## interface between Rh(111) and Ga2O3(0001) (corundum structure)
ML-r2SCAN+rVV10 with HSE06 band edges results
electron barrier: 2.14 eV

## C32H32CuN2O10 (P-1, no. 2)
ML-HSE06 hybrid DFT results
predicted band gap: 3.51 eV